Approximate values from a learned model for possibly hypothetical materials.

Ru2B3(10-12) (P63/mmc) deposited on BaSiN2(010) (Cmce)
functional: ML-r²SCAN+rVV10 with HSE06 band edges
remark: this method failed a lab check
barrier height ΦBn: 3.59 eV

RuB2(110) (Pmmn) deposited on MgB9N(10-11) (R-3m)
functional: ML-r²SCAN+rVV10 with HSE06 band edges
remark: this method failed a lab check
barrier height ΦBn: 1.18 eV

Cr3C2(001) (Pnma) deposited on SrSnO3(001) (Pnma)
functional: ML-r²SCAN+rVV10 with HSE06 band edges
remark: this method failed a lab check
barrier height ΦBn: -0.10 eV

NbN(100) (Fm-3m) deposited on Na2S(110) (Fm-3m)
functional: ML-r²SCAN+rVV10 with HSE06 band edges
remark: this method failed a lab check
barrier height ΦBn: 0.52 eV

TbTe(100) (Fm-3m) deposited on CuI(110) (F-43m)
functional: ML-r²SCAN+rVV10 with HSE06 band edges
remark: this method failed a lab check; 4f levels left out
barrier height ΦBn: 1.02 eV

ZrB12(111) (Fm-3m) deposited on PrOCl(001) (P4/nmm)
functional: ML-r²SCAN+rVV10 with HSE06 band edges
remark: this method failed a lab check; 4f levels left out
barrier height ΦBn: 2.57 eV

Nb(110) (Im-3m) deposited on BaSb2O6(10-11) (P-31m)
functional: ML-r²SCAN+rVV10 with HSE06 band edges
remark: this method failed a lab check
barrier height ΦBn: 0.39 eV

YB12(100) (Fm-3m) deposited on CaF2(111) (Fm-3m)
functional: ML-r²SCAN+rVV10 with HSE06 band edges
remark: this method failed a lab check
barrier height ΦBn: 2.99 eV

Mg(0001) (P63/mmc) deposited on LaBr3(10-10) (P63/m)
functional: ML-r²SCAN+rVV10 with HSE06 band edges
remark: this method failed a lab check
barrier height ΦBn: 0.81 eV

Pt(111) (Fm-3m) deposited on BaO2(001) (I4/mmm)
functional: ML-r²SCAN+rVV10 with HSE06 band edges
remark: this method failed a lab check
barrier height ΦBn: 2.69 eV

MoO2(100) (P42/mnm) deposited on KTaO3(100) (Pm-3m)
functional: ML-r²SCAN+rVV10 with HSE06 band edges
remark: this method failed a lab check
barrier height ΦBn: 1.26 eV

Fm-3m LuS(100) on R-3m TlBiTe2(0001)
functional: ML-r²SCAN+rVV10 with HSE06 band edges
remark: this method failed a lab check
barrier height ΦBn: -0.74 eV

V3Sb(110) (Pm-3n) deposited on HfS3(001) (P21/m)
functional: ML-r²SCAN+rVV10 with HSE06 band edges
remark: this method failed a lab check
barrier height ΦBn: 0.06 eV

YSi2(10-11) (P6/mmm) deposited on BeS(110) (F-43m)
functional: ML-r²SCAN+rVV10 with HSE06 band edges
remark: this method failed a lab check
barrier height ΦBn: 1.54 eV

LaRh2(110) (Fd-3m) deposited on ScPO4(100) (I41/amd)
functional: ML-r²SCAN+rVV10 with HSE06 band edges
remark: this method failed a lab check
barrier height ΦBn: 1.91 eV

MoTe2(001) (P21/m) deposited on BeS(110) (F-43m)
functional: ML-r²SCAN+rVV10 with HSE06 band edges
remark: this method failed a lab check
barrier height ΦBn: 1.63 eV